Output of a DFT surrogate for materials that may not exist.

orthorhombic K6BeTe4 (Cmmm); ML-r2SCAN+rVV10 and r2SCAN; I_IR of the strongest band: 420 km/mol
triclinic SrCr2F12 (P-1); ML-r2SCAN+U+rVV10 and HSE06; I_IR of the strongest band: 858 km/mol
triclinic TlInTeH2O7 (P-1); ML-r2SCAN; I_IR of the strongest band: 2153 km/mol
Tl9NdTe6 (I4/m); ML-r2SCAN+rVV10 and PBEsol; I_IR of the strongest band: 1187 km/mol
YIn7Cu2MoO16 (Fdd2); ML-r2SCAN; I_IR of the strongest band: 2630 km/mol
monoclinic Ti4V2Ag9Sb3O24 (P2); ML-r2SCAN+U and HSE06; I_IR of the strongest band: 4669 km/mol
As2O4F (Cc); ML-r2SCAN+U and HSE06; I_IR of the strongest band: 821 km/mol
monoclinic dipotassium ditelluride (KTe) (C2/m); ML-r2SCAN+rVV10 and r2SCAN; I_IR of the strongest band: 57 km/mol
tetragonal SrCaZn2F8 (I-4); ML-r2SCAN; I_IR of the strongest band: 802 km/mol
orthorhombic lanthanum(III) molybdate (La2Mo3O12) (Pbcn); ML-r2SCAN; I_IR of the strongest band: 4162 km/mol
MoO2F2 (Pmc21); ML-r2SCAN+rVV10 and r2SCAN; I_IR of the strongest band: 1648 km/mol
monoclinic GeTe2O5 (C2/c); ML-r2SCAN+U and HSE06; I_IR of the strongest band: 1279 km/mol
cubic Zn4Ga6O13 (I-43m); ML-r2SCAN; I_IR of the strongest band: 5733 km/mol
orthorhombic Sb4Se5S (Pmn21); ML-r2SCAN+rVV10 and r2SCAN; I_IR of the strongest band: 2145 km/mol
cubic GdAlF6 (Fm-3m); ML-r2SCAN; I_IR of the strongest band: 1688 km/mol
TlVAs2Se7 (C2); ML-r2SCAN+rVV10 and HSE06; I_IR of the strongest band: 411 km/mol
tetragonal Ca4Te3Se (I41/acd); ML-r2SCAN+rVV10 and r2SCAN; I_IR of the strongest band: 733 km/mol
tetragonal Ca2ThGe8O20 (I422); ML-r2SCAN; I_IR of the strongest band: 4055 km/mol
rhombohedral FeSb3(NO4)6 (R3); ML-r2SCAN+U and HSE06; I_IR of the strongest band: 7524 km/mol
triclinic B10H24CdCl2N4S2 (P-1); ML-r2SCAN+rVV10 and r2SCAN; I_IR of the strongest band: 1708 km/mol
monoclinic K2Co(C2O4)2·6H2O (P21/c); ML-r2SCAN+U and HSE06; I_IR of the strongest band: 6712 km/mol
monoclinic SmPN2 (C2/c); ML-r2SCAN; I_IR of the strongest band: 1853 km/mol
Ca2YBiO6 (R3); ML-r2SCAN; I_IR of the strongest band: 2148 km/mol
YOF (C2/m); ML-r2SCAN+U and HSE06; I_IR of the strongest band: 430 km/mol
Be3H3RbO3 (P21/c); ML-r2SCAN+rVV10 and r2SCAN; I_IR of the strongest band: 1295 km/mol
monoclinic ZrSO5 (C2/c); ML-r2SCAN; I_IR of the strongest band: 2352 km/mol
triclinic In2HfO5 (P1); ML-r2SCAN; I_IR of the strongest band: 846 km/mol
monoclinic TiV2O6 (Cm); ML-r2SCAN+U and HSE06; I_IR of the strongest band: 2937 km/mol
rhombohedral Y3O3C (R-3); ML-r2SCAN; I_IR of the strongest band: 2635 km/mol
monoclinic Sc2CrBr6 (C2); ML-r2SCAN+U+rVV10 and HSE06; I_IR of the strongest band: 406 km/mol
CsNaTiO3 (C2/c); ML-r2SCAN; I_IR of the strongest band: 1429 km/mol
triclinic RbSr2N7O6 (P-1); ML-r2SCAN; I_IR of the strongest band: 2151 km/mol